{"formula": "(131) Ca10CdPbO12 surface", "sg": "C2/m", "xc": "ML-DFT (r2SCAN)", "VBM depth below vacuum [eV]": 3.8}